Properties predicted by machine learning for possibly hypothetical materials (not first-principles results).

When amorphous As₂₈Se₂₃S₄₉ is calculated with ML-DFT-r2SCAN (remark: a learned potential made the glass), the total dielectric constant (electronic + ionic) is 8.
We ran ML-DFT-r2SCAN on Ti$_{0.83}$Bi$_{0.1}$Zr$_{0.07}$O$_{1.95}$ glass (remark: a learned potential made the glass) and found that its total dielectric constant (electronic + ionic) is 32.
When amorphous Ge₅₁Sb₂₉Se₂₀ is calculated with ML-DFT-r2SCAN (remark: a learned potential made the glass), the total dielectric constant (electronic + ionic) is 28.
When amorphous (ZrO₂)₀.₄₃₇(SiO₂)₀.₄₁₄(Y₂O₃)₀.₁₄₉ is calculated with ML-DFT-r2SCAN (remark: a learned potential made the glass), the total dielectric constant (electronic + ionic) is 14.
We ran ML-DFT-r2SCAN on amorphous C47H27Si18N8 at 2.168 g/cm³ (remark: a learned potential made the glass) and found that its total dielectric constant (electronic + ionic) is 9.
When amorphous (SnO₂)₀.₃₃₃(ZnO)₀.₃₃₃(TiO₂)₀.₂₂₂(In₂O₃)₀.₁₁₁ is calculated with ML-DFT-r2SCAN (remark: a learned potential made the glass), the total dielectric constant (electronic + ionic) is 17.
We ran ML-DFT-r2SCAN on amorphous Zn59Si41 oxide (remark: a learned potential made the glass) and found that its total dielectric constant (electronic + ionic) is 8.
When amorphous Ge₉Sb₁₄Se₇₇ is calculated with ML-DFT-r2SCAN (remark: a learned potential made the glass), the total dielectric constant (electronic + ionic) is 13.
When amorphous Al₂₅Te₆Se₆₉ is calculated with ML-DFT-r2SCAN (remark: a learned potential made the glass), the total dielectric constant (electronic + ionic) is 10.
We ran ML-DFT-r2SCAN on amorphous (ZrO₂)₀.₇₅₈(Ta₂O₅)₀.₀₉₉(Al₂O₃)₀.₀₈₁(Y₂O₃)₀.₀₆₂ (remark: a learned potential made the glass) and found that its total dielectric constant (electronic + ionic) is 21.
When amorphous Si38Hf36Al17Sc9 oxide is calculated with ML-DFT-r2SCAN (remark: a learned potential made the glass), the total dielectric constant (electronic + ionic) is 10.
When amorphous Ge₄₄Te₃₂Se₂₄ is calculated with ML-DFT-r2SCAN (remark: a learned potential made the glass), the total dielectric constant (electronic + ionic) is 24.
When amorphous Ga18Ge6Se43Ta33 is calculated with ML-DFT-r2SCAN (remark: a learned potential made the glass), the total dielectric constant (electronic + ionic) is 17.
When amorphous (ZrO₂)₀.₇₀₇(TiO₂)₀.₂₀₇(Bi₂O₃)₀.₀₈₇ is calculated with ML-DFT-r2SCAN (remark: a learned potential made the glass), the total dielectric constant (electronic + ionic) is 25.
When amorphous Si₄₅B₂₄C₂₁N₁₀ (at.%, mass density 2.107 g cm⁻³) is calculated with ML-DFT-r2SCAN (remark: a learned potential made the glass), the total dielectric constant (electronic + ionic) is 14.
When amorphous (TiO₂)₀.₃₇₄(SiO₂)₀.₃₃(B₂O₃)₀.₀₉₉(GeO₂)₀.₁₉₈ is calculated with ML-DFT-r2SCAN (remark: a learned potential made the glass), the total dielectric constant (electronic + ionic) is 7.5.
We ran ML-DFT-r2SCAN on amorphous As₁₄Sb₆₈Se₁₈ (remark: a learned potential made the glass) and found that its total dielectric constant (electronic + ionic) is 41.
When amorphous As₁₃Sb₆₀Se₂₇ is calculated with ML-DFT-r2SCAN (remark: a learned potential made the glass), the total dielectric constant (electronic + ionic) is 39.
When amorphous Si₀.₉Li₀.₁O₁.₂₁₂N₀.₄₂₆ is calculated with ML-DFT-r2SCAN (remark: a learned potential made the glass), the total dielectric constant (electronic + ionic) is 5.3.
When amorphous Mg66Hf34 oxide is calculated with ML-DFT-r2SCAN (remark: a learned potential made the glass), the total dielectric constant (electronic + ionic) is 14.
When amorphous La₀.₆₇Zr₀.₃₃O₀.₃₄₃N₀.₈₈₁ is calculated with ML-DFT-r2SCAN (remark: a learned potential made the glass), the total dielectric constant (electronic + ionic) is 29.
When amorphous Hf80Y20 oxide is calculated with ML-DFT-r2SCAN (remark: a learned potential made the glass), the total dielectric constant (electronic + ionic) is 19.
When amorphous Si₂₈Sb₅₁Se₂₁ is calculated with ML-DFT-r2SCAN (remark: a learned potential made the glass), the total dielectric constant (electronic + ionic) is 23.
We ran ML-DFT-r2SCAN on amorphous W44Zn28Ga28 oxide (remark: a learned potential made the glass) and found that its total dielectric constant (electronic + ionic) is 10.
When amorphous Si₀.₉Mg₀.₁O₀.₉₅N₀.₆₃₃ is calculated with ML-DFT-r2SCAN (remark: a learned potential made the glass), the total dielectric constant (electronic + ionic) is 6.4.
We ran ML-DFT-r2SCAN on amorphous (La₂O₃)₀.₄₈₁(TiO₂)₀.₂₃₃(ZrO₂)₀.₂₁₇(Al₂O₃)₀.₀₇ (remark: a learned potential made the glass) and found that its total dielectric constant (electronic + ionic) is 24.
We ran ML-DFT-r2SCAN on amorphous (HfO₂)₀.₆₉₅(SiO₂)₀.₂₃₅(Ta₂O₅)₀.₀₄₈(La₂O₃)₀.₀₂₁ (remark: a learned potential made the glass) and found that its total dielectric constant (electronic + ionic) is 15.
We ran ML-DFT-r2SCAN on amorphous (TiO₂)₀.₅₅₁(WO₃)₀.₃₂₆(Ta₂O₅)₀.₁₂₄ (remark: a learned potential made the glass) and found that its total dielectric constant (electronic + ionic) is 20.
When amorphous Ga₂₆Ge₂₂Te₅₂ is calculated with ML-DFT-r2SCAN (remark: a learned potential made the glass), the total dielectric constant (electronic + ionic) is 19.
We ran ML-DFT-r2SCAN on amorphous (Al₂O₃)₀.₆₅₂(La₂O₃)₀.₁₃₄(TiO₂)₀.₂₁₄ (remark: a learned potential made the glass) and found that its total dielectric constant (electronic + ionic) is 13.
When amorphous Al76Zr12Hf12 oxide is calculated with ML-DFT-r2SCAN (remark: a learned potential made the glass), the total dielectric constant (electronic + ionic) is 12.
When amorphous Ge₁₆Sb₃₇S₄₇ is calculated with ML-DFT-r2SCAN (remark: a learned potential made the glass), the total dielectric constant (electronic + ionic) is 19.